Estimates, from a fitted model

Table. ML-estimated Young's modulus [GPa].
Nb3Ag2 is 140
Mg1.9Zn0.1Si is 100
BaGa is 38
YB0.34Rh3C0.66 is 200
Zr3TeC2 is 240
Fe2.5Ge1.5N0.86 is 180
Fe17Ir2 is 210
Ti7Zr3C7N3 is 450
LiCa2GeRhS6 is 67
Ce3Bi4Ru3 [I-43d] is 100
Mg2GeS4 is 77
Dy3Ta0.23Nb0.77O7 is 200
Co9P is 220
LiTa is 80
TeAs2Se2 is 45
Bi6O [R-3m] is 44
Ga0.05Ru0.95 is 430
Cu0.88Ag0.12 is 120
Eu3Te5 is 52
Hf3Al0.55Si1.45 is 220
Zr0.82Ti1.18O4 is 230
Mn2SnC is 140
AlSiMo is 300
Ga0.046Ge0.945Sn0.0089Tl0.0001 is 100